Surrogate-model predictions

At the estimated r2SCAN+rVV10 level, Sr-terminated SrVO3(001) (cubic perovskite type) with a cerium(001) overlayer (remark: this method has passed no lab check, and failed one on pairs that react) shows a separation work of 1.68 J/m².
At the estimated r2SCAN+rVV10 level, cubic MgPd(100)/thortveitite-type indium disilicate (010) (remark: this method failed a lab check: work of separation) shows an ideal work of separation (W_sep) of 2.51 J/m².
At the estimated r2SCAN+rVV10 level, Sr-terminated strontium zirconate (101) (orthorhombic perovskite type) with a zinc(0001) overlayer (remark: this method failed a lab check: a work of adhesion's change between two substrates) shows a separation work of 0.89 J/m².
At the estimated r2SCAN+rVV10 level, β-DyH2(110)/cubic cesium tellurium chloride (110) (remark: this method failed a lab check: work of separation) shows an ideal work of separation (W_sep) of 1.4 J/m².
According to estimated r2SCAN+rVV10, P63/mmc Ta3AlC2(0001) on P63/mcm Zr5Al3C(0001) has an ideal work of separation (W_sep) of 4.4 J/m².
According to estimated r2SCAN+rVV10, tetragonal dimolybdenum nitride (001)/cubic zinc diselenide (100) (remark: this method failed a lab check: work of separation) has an ideal work of separation (W_sep) of 2.86 J/m².
According to estimated r2SCAN+rVV10, cubic MgPd(110)/hexagonal Pd2Ge(11-21) has an ideal work of separation (W_sep) of 2.49 J/m².
According to estimated r2SCAN+rVV10, hexagonal PtSn(10-10)/tetragonal Cr5B3(001) has an ideal work of separation (W_sep) of 3.2 J/m².
At the estimated r2SCAN+rVV10 level, Fm-3m K2Se(110) on Pnma Ca3SiO(001) shows an ideal work of separation (W_sep) of 0.63 J/m².
According to estimated r2SCAN+rVV10, F-43m GaN(110) on P212121 As2O5(110) has an ideal work of separation (W_sep) of 1.2 J/m².
At the estimated r2SCAN+rVV10 level, hexagonal niobium nitride (10-10)/orthorhombic magnesium orthosilicate (101) (remark: this method failed a lab check: work of separation) shows an ideal work of separation (W_sep) of 1.35 J/m².
According to estimated r2SCAN+rVV10, hexagonal scandium diboride (0001)/cubic TmMg(100) has an ideal work of separation (W_sep) of 4.36 J/m².
At the estimated r2SCAN+rVV10 level, Co(0001) on Al-ended AlB2(0001) (aluminium diboride structure) (remark: this method has passed no lab check, and failed one on pairs that react) shows a separation work of 4.36 J/m².
According to estimated r2SCAN+rVV10, P63/mmc Ta4AlC3(0001) on Fd-3m LaPt2(110) has an ideal work of separation (W_sep) of 3.92 J/m².
According to estimated r2SCAN+rVV10, tetragonal Zr3Te(100)/orthorhombic Pd3B(001) has an ideal work of separation (W_sep) of 3.26 J/m².
At the estimated r2SCAN+rVV10 level, cubic copper tantalum selenide (100)/cubic germanium(100) shows an ideal work of separation (W_sep) of 0.7 J/m².
At the estimated r2SCAN+rVV10 level, tetragonal HfSiS(001)/tetragonal ditantalum boride (001) shows an ideal work of separation (W_sep) of 2.98 J/m².
According to estimated r2SCAN+rVV10, tetragonal BST50(110) [perovskite (100)]/monoclinic tantalum oxynitride (100) has an ideal work of separation (W_sep) of 0.91 J/m².
According to estimated r2SCAN+rVV10, orthorhombic InGaN2(010) [wurtzite (10-10)]/rhombohedral La4Ti3O12(0001) has an ideal work of separation (W_sep) of 1.35 J/m².
According to estimated r2SCAN+rVV10, face-centered cubic gold(110)/M-GdNbO4(110) (remark: this method failed a lab check: work of separation) has an ideal work of separation (W_sep) of 0.87 J/m².
According to estimated r2SCAN+rVV10, Fm-3m Co(111) on Cc Cu2SiS3(010) (remark: this method failed a lab check: work of separation) has an ideal work of separation (W_sep) of 2.09 J/m².
According to estimated r2SCAN+rVV10, body-centered cubic tungsten(100)/tetragonal Ba4As2O(001) (remark: this method failed a lab check: work of separation) has an ideal work of separation (W_sep) of 1.73 J/m².
At the estimated r2SCAN+rVV10 level, hexagonal vanadium aluminum carbide (0001)/CsCl-type TbMg(110) shows an ideal work of separation (W_sep) of 2.99 J/m².
At the estimated r2SCAN+rVV10 level, orthorhombic ZrPtGe(001)/rhombohedral germanium telluride (11-20) (remark: this method failed a lab check: work of separation) shows an ideal work of separation (W_sep) of 1.57 J/m².